Estimated by a model fitted to DFT

1. cubic FeRh(100) covered by body-centered tetragonal In(110): ML-r2SCAN+rVV10 work of separation (WoS) 2.78 J/m2
2. antiperovskite Ti3AlC(100) covered by tetragonal Ta4N5(100): ML-r2SCAN+rVV10 work of separation (WoS) 3.38 J/m2